Crystal; Symmetry; Theory; Difference between the lowest direct and fundamental band gaps (E_dir − Eg) in DD-r2SCANH [eV]
LiMgPO4; No. 159; ML-DD-r2SCANH with spin-orbit coupling; 0.00
chalcopyrite MgSnSb2; -; ML-DD-r2SCANH with spin-orbit coupling; 0.00
MgBPTe; No. 31; ML-DD-r2SCANH with spin-orbit coupling; 0.02
Tl5Li3(P2S6)2; P-1; ML-DD-r2SCANH with spin-orbit coupling; 0.07
K4TeCl2; I41/amd; ML-DD-r2SCANH with spin-orbit coupling; 0.02
NbCd3B22Sb3O43; C2/m; ML-DD-r2SCANH with spin-orbit coupling; 0.04
Ba2SnPd3S3; P213; ML-DD-r2SCANH with spin-orbit coupling; 0.04
LaAcO2Te; No. 156; ML-DD-r2SCANH with spin-orbit coupling; 0.14
NaZn4Fe2Se5S2; No. 166; ML-DD-r2SCANH with spin-orbit coupling; 0.06
Al3Tl3Ga4Sn2As12; No. 82; ML-DD-r2SCANH with spin-orbit coupling; 0.05
K2MgTe2; Ibam; ML-DD-r2SCANH with spin-orbit coupling; 0.01
K6SeS2; No. 71; ML-DD-r2SCANH with spin-orbit coupling; 0.02
SbTe2; No. 12; ML-DD-r2SCANH with spin-orbit coupling; 0.10
KCu3S2; No. 166; ML-DD-r2SCANH with spin-orbit coupling; 0.01
Ba2CaAs2; No. 14; ML-DD-r2SCANH with spin-orbit coupling; 0.02
LiBiS2; No. 33; ML-DD-r2SCANH with spin-orbit coupling; 0.04
CaLa4O7; No. 62; ML-DD-r2SCANH; 0.02
Ag3Sn5P6; No. 217; ML-DD-r2SCANH with spin-orbit coupling; 0.04
CsScF4; I41/a; ML-DD-r2SCANH; 0.01
ordered Mg0.5Zn0.5S; No. 33; ML-DD-r2SCANH with spin-orbit coupling; 0.00
Mg2Nb2O7; No. 2; ML-DD-r2SCANH with spin-orbit coupling; 0.07
Al6Ga5; No. 167; ML-DD-r2SCANH with spin-orbit coupling; 0.09
ordered K0.5Li1.5S; No. 164; ML-DD-r2SCANH with spin-orbit coupling; 0.38
LaCa3H9; No. 1; ML-DD-r2SCANH with spin-orbit coupling; 0.27
MgBeSe2; No. 122; ML-DD-r2SCANH with spin-orbit coupling; 0.00
SrSi(AsO4)2; No. 12; ML-DD-r2SCANH with spin-orbit coupling; 0.08
Ga4GeO8; No. 12; ML-DD-r2SCANH with spin-orbit coupling; 0.03
Rb4AsH; No. 15; ML-DD-r2SCANH with spin-orbit coupling; 0.05
BeGaAlTe4; I-4; ML-DD-r2SCANH with spin-orbit coupling; 0.48
CsCd4In2XeF21; No. 62; ML-DD-r2SCANH with spin-orbit coupling; 0.00
LaPO4; No. 36; ML-DD-r2SCANH with spin-orbit coupling; 0.05
Ac3AsSe3; No. 161; ML-DD-r2SCANH with spin-orbit coupling; 0.01